Formula  Theory  Remark  n-type Schottky barrier [eV]
ErBi on BAs(001)  ML-r2SCAN with HSE06 band edges  this method failed a lab check; 4f levels left out  1.22
zinc selenide (001)–Mg$_2$Cu interface  ML-r2SCAN with HSE06 band edges  this method failed a lab check  0.53
Cd$_2$SeTe (001)–TiCr$_2$ interface  ML-r2SCAN with HSE06 band edges  this method failed a lab check  0.01
Ni3Si on AlGaAs2(001)  ML-r2SCAN with HSE06 band edges  this method failed a lab check  0.94
CuSe2 on 6H-SiC(0001)  ML-r2SCAN with HSE06 band edges  this method failed a lab check  0.54
O-terminated diamond (111)–YGe interface  ML-r2SCAN with HSE06 band edges  this method failed a lab check  4.03
silicon (111)–rhenium interface  ML-r2SCAN with HSE06 band edges  this method failed a lab check  0.53
β-Ga$_2$O$_3$ (100)–platinum dibismuthide interface  ML-r2SCAN with HSE06 band edges  this method failed a lab check  0.50
Ta3B4 on AlN(0001)  ML-r2SCAN with HSE06 band edges  this method failed a lab check  2.83
zinc oxide (000$\bar{1}$)–TiGa$_3$ interface  ML-r2SCAN with HSE06 band edges  this method failed a lab check  -0.05
aluminum nitride (0001)–V$_3$Pd interface  ML-r2SCAN with HSE06 band edges  this method failed a lab check  2.59
LaCu2 on Ga2AsP(001)  ML-r2SCAN with HSE06 band edges  this method failed a lab check  0.76